# Estimates from a network trained on simulations for materials that may not exist (not first-principles results)

TiSe₂(0001)/AgAlSe₂(103) | ML-r2SCAN+rVV10 (remark: this method failed a lab check) | work of separation (WoS): 0.2 J m-2
Pt(110)/monoclinic BiVO₄(111̄) | ML-r2SCAN+rVV10 (remark: this method failed a lab check) | work of separation (WoS): 1.3 J m-2
Li₂Te(110)/GaAs(110) | ML-r2SCAN+rVV10 (remark: this method failed a lab check) | work of separation (WoS): 0.6 J m-2
SrCaGe(001)/cubic GeTe(100) | ML-r2SCAN+rVV10 (remark: this method failed a lab check) | work of separation (WoS): 1.1 J m-2
W₂C(010)/Ca₂PI(0001) | ML-r2SCAN+rVV10 (remark: this method failed a lab check) | work of separation (WoS): 0.7 J m-2
TaSi₂(101̄0)/PtIn₂(111) | ML-r2SCAN+rVV10 (remark: this method failed a lab check) | work of separation (WoS): 2.3 J m-2
LaCuOS(102)/cubic C(110) | ML-r2SCAN+rVV10 (remark: this method failed a lab check) | work of separation (WoS): 1.5 J m-2
In(101)/RbAgO(101) | ML-r2SCAN+rVV10 (remark: this method failed a lab check) | work of separation (WoS): 0.6 J m-2